ML-r2SCAN+rVV10 gives amorphous As44Sb44S12 (remark: a learned potential made the glass) a per-atom formation energy of 0.07 eV/atom.

ML-DD-RSH-CAM gives chromium substituting for magnesium in BaMgAsF (P4/nmm) (remark: further charges may be stable) an acceptor ionization energy (0/-1) of 1.45 eV.

ML-r2SCAN meta-GGA predicts that Zr8CoPd8ZnAs8 (P-42m) has an E_f of -0.93 eV/atom.

ML-r2SCAN meta-GGA predicts that NaCa2(MoO3)2(OH) (Pnma) has an E_f of -2.39 eV/atom.

an ML model of a learned potential predicts that As77Ge23 glass has a mass density of 4.67 g cm⁻³.

ML-r2SCAN meta-GGA predicts that Ba6V4Cr2I2Br (I-43m) has a shear elastic modulus of 13.5 GPa.

ML-r2SCAN+rVV10 gives BiBLaOxNy glass (Bi:B:La = 44:34:22, O:N = 95:5) (remark: a learned potential made the glass) a mass density of 6.60 g cm⁻³.

ML-r2SCAN+rVV10 gives C16H14N8S2 (P2_1/c) an E_f of 0.08 eV/atom.